Values estimated by a neural network for real and hypothetical materials (not simulated directly)

ML-r2SCAN gives La2RhPd4Al3 [P-4m2] a solar-weighted absorptance of an optically thick sample of 37.4 %.